Approximate values from a learned model (not simulated directly).

CrFe₂GaO₆ in Pna2₁ by ML-r2SCAN+U => lead of parallel spins over the best other order -155 meV per magnetic atom